Properties predicted by machine learning for materials that may not exist (not calculations).

[ML-DFT (r2SCAN)] triclinic Al₆SiRh₂O₁₄ (#2): estimated minimum direct energy gap = 2.2 eV
[ML-r²SCAN+rVV10] Al12C5S8 (I-4): estimated minimum direct energy gap = 1.9 eV
[ML-hybrid DFT (HSE06)] orthorhombic MgBeF₄ (#62): estimated minimum direct energy gap = 9.5 eV
[ML-DFT (r2SCAN)] monoclinic TlRb₂KSb₂O₅ (#8): estimated minimum direct energy gap = 2.7 eV
[ML-hybrid DFT (HSE06)] BaLaAlHfO6 (Pc): estimated minimum direct energy gap = 5.9 eV
[ML-r²SCAN+U] AgMn(PO4)La (P-1): estimated minimum direct energy gap = 2.5 eV
[ML-r²SCAN+rVV10] rhombohedral Ca₈P₅Cl (#167): estimated minimum direct energy gap = 1.9 eV
[ML-r²SCAN+U] tetragonal GeV₃O₉ (#90): estimated minimum direct energy gap = 1.1 eV
[ML-hybrid DFT (HSE06)] CsFePF6 (C2): estimated minimum direct energy gap = 4.3 eV
[ML-r²SCAN+U+rVV10] monoclinic ordered CeI₀.₅Cl₂.₅ (#6): estimated minimum direct energy gap = 1.9 eV
[ML-hybrid DFT (HSE06)] orthorhombic TbNi(SO₄)(OH)₃ (#62) (remark: 4f levels left out): estimated minimum direct energy gap = 5.6 eV
[ML-hybrid DFT (HSE06)] TiV2As2HO11 (P21): estimated minimum direct energy gap = 2.9 eV
[ML-hybrid DFT (HSE06)] monoclinic Ba₃Cu₆Si₄WO₂₀ (#12): estimated minimum direct energy gap = 3.9 eV
[ML-HSE06+D3] trigonal Bi₄In₂S₉ (#165): estimated minimum direct energy gap = 1.5 eV
[ML-hybrid DFT (HSE06)] triclinic Sr₃Ca₃As₂P₂ (#2): estimated minimum direct energy gap = 1.9 eV
[ML-DFT (r2SCAN)] orthorhombic NaSbClF₃ (#61): estimated minimum direct energy gap = 5.0 eV